# Learned estimates of DFT results for possibly hypothetical materials (not calculations)

Compound  Symmetry  Case  Method  Ionisation energy [eV]
Y6OsO12  R-3  (10-11) surface  ML-r2SCAN  4.87
AlInZnSe4  P21/m  (001) surface plane  ML-r²SCAN+rVV10  6.21
NiMgO2  Pna21  (120) surface plane  ML-r²SCAN+rVV10  4.45
BaN2  Pa-3  (110) surface  ML-r2SCAN  1.98
emplectite (BiCuS2)  -  (100) surface plane  ML-r2SCAN  4.45
ordered Sr0.5Ca0.5I2  P212121  (101) surface plane  ML-r²SCAN+rVV10  6.43
BeCaO2  Cmcm  (100) surface plane  ML-r2SCAN  5.03
Zr3Sr2O8  C2/m  (100) surface plane  ML-r2SCAN  3.78
Ga8Gd3BO18  Cm  (11-1) surface plane  ML-r2SCAN  6.36
Ge4N3  I213  (100) surface plane  ML-r2SCAN  4.82
KCuGeSe3  P2221  (102) surface  ML-r2SCAN  4.57
YLa3Si3SbTe12  P-31m  (0001) surface plane  ML-r²SCAN+rVV10  5.71
MgAg2SiSe4  I-42m  (001) surface plane  ML-r²SCAN+rVV10  5.20
Sn2Na2Se3  P213  (110) surface plane  ML-r²SCAN+rVV10  4.65
Rb2SiSe3  C2/m  (20-1) surface plane  ML-r²SCAN+rVV10  4.37
Ti2FeLi3O7  P63  (10-10) surface plane  ML-r2SCAN  5.45
Rh2CaO4  Cmce  (100) surface plane  ML-r2SCAN  2.23
CuHgO2  C2/m  (11-1) surface plane  ML-r2SCAN  5.57
ZrHfCaSrO6  P-4m2  (110) surface plane  ML-r2SCAN  5.44
Ga2InSb3  Cmc21  (110) surface plane  ML-r²SCAN+rVV10  4.73
MnLiP  R-3m  (0001) surface plane  ML-r2SCAN  2.87
KMoReO7  Cmc21  (010) surface  ML-r²SCAN+U+rVV10  6.56
ordered Rb0.5K1.5Te  P-4m2  (001) surface plane  ML-r²SCAN+rVV10  3.34
CrRbP2Se7  C2  (001) surface plane  ML-r²SCAN+rVV10  4.69